These calculated values have been blurred a little, so none is exact

Calculations on Y on Hf's site next to a vacancy of O in HfZrO4 (Pc) (an ordered alloy) with approximate hybrid DFT (HSE06) yield a transition level above valence band (+1/0) of 3.84 eV. Calculations on a carbon–lanthanum defect pair (C(O)–La(Hf)) in monoclinic HfO2 (P2_1/c) with approximate hybrid DFT (HSE06) yield a transition level above valence band (+2/0) of 3.59 eV. Calculations on a boron–oxygen defect pair (B(C)–O(i)) in 4H-SiC (P6_3mc) with approximate hybrid DFT (HSE06) yield a transition level above valence band (+2/+1) of -0.22 eV. Calculations on a calcium–vacancy defect pair (Ca(Ga)–V(Ga)) in monoclinic Ga2O3 with approximate hybrid DFT (HSE06) (remark: Ca_Ga–v_Ga(-3) may not be converged; Ca_Ga–v_Ga(-4) may not be converged; Ca_Ga–v_Ga can rearrange into a lower defect) yield a transition level above valence band (-3/-4) of 2.11 eV.